Estimates for ideal, clean interfaces

At the ML-predicted r2SCAN+rVV10 level, monoclinic Ta₂Te₃ (201̄) with a cubic Li (100) overlayer shows a separation work of 1.38 J m-2. At the ML-predicted r2SCAN+rVV10 level, tetragonal Cu₂HgSiTe₄ (103) with a cubic NaI (110) overlayer shows a separation work of 0.32 J m-2. At the ML-predicted r2SCAN+rVV10 level, cubic SnTe (100) with a cubic RuSi (100) overlayer shows a separation work of 1.99 J m-2. According to ML-predicted r2SCAN+rVV10, tetragonal In (001) with a tetragonal NbAs (103) overlayer has a separation work of 1.36 J m-2. According to ML-predicted r2SCAN+rVV10, cubic ZrOS (110) with a hexagonal Nb₂AlC (0001) overlayer (remark: this method failed a lab check: work of separation) has a separation work of 2.61 J m-2. At the ML-predicted r2SCAN+rVV10 level, I4/mcm Mo2B(101) on R-3m PdCoO2(01-12) shows a separation work of 3.22 J m-2. At the ML-predicted r2SCAN+rVV10 level, C2/m TaAs2(20-1) on Fm-3m AgCl(100) (remark: this method failed a lab check: work of separation) shows a separation work of 0.87 J m-2. According to ML-predicted r2SCAN+rVV10, hexagonal LaCu₂ (101̄0) with a tetragonal TiH₂ (101) overlayer has a separation work of 1.85 J m-2. At the ML-predicted r2SCAN+rVV10 level, Pm-3m ZrRh3(100) on Pm-3m NbIr3(111) shows a separation work of 4.78 J m-2. According to ML-predicted r2SCAN+rVV10, tetragonal Ba₂ZrO₄ (001) with a cubic RbCl (100) overlayer has a separation work of 0.34 J m-2. According to ML-predicted r2SCAN+rVV10, rhombohedral Al₄C₃ (0001) with a hexagonal ZnO (112̄0) overlayer has a separation work of 1.58 J m-2. At the ML-predicted r2SCAN+rVV10 level, orthorhombic CaTi₂O₄ (001) with a hexagonal Os (0001) overlayer shows a separation work of 2.76 J m-2.